# Output of a DFT surrogate for materials that may not exist (not first-principles results)

Calculations on a Ca₃Au/InP (001) Schottky contact with ML-r2SCAN with HSE06 band edges (remark: this method failed a lab check) yield an E_c − E_F at the interface of -0.08 eV.
With ML-r²SCAN, we obtain for C₁₁H₁₀O₃ in P4 a shear modulus μ of 5.2 GPa.
With ML-r2SCAN+rVV10 with HSE06 band edges, we obtain for Cmc21 Cs2S3(010) on I-42d ZnSiAs2(110) a valence-band offset (Cs₂S₃ minus ZnSiAs₂) of 0.00 eV.
Calculations on the point defect Vac_{O}⁰ in Nb₇V₂O₁₀ in P4/mmm (oxygen chemical potential at its upper limit) with ML-r²SCAN yield a defect formation enthalpy ΔH_f of 5.18 eV.
With ML-r²SCAN, we obtain for SrCe₂ZnO₅ in I4/mcm a shear modulus μ of 56 GPa.
With ML-r²SCAN, we obtain for Si₀.₇₁Hf₀.₁₆B₀.₁₃O₁.₆₃₂N₀.₂₀₂ glass (remark: a learned potential made the glass) a static dielectric constant ε_0 of 5.57.
With ML-HSE, we obtain for Zr4Fe17SiRu2C2 in P-6m2 an estimated E_g of 0.00 eV.
Calculations on Mn2VO9 in P21 with ML-r2SCAN+U (remark: without LO-TO splitting) yield a highest-frequency Γ mode without LO–TO splitting of 1158 1/cm.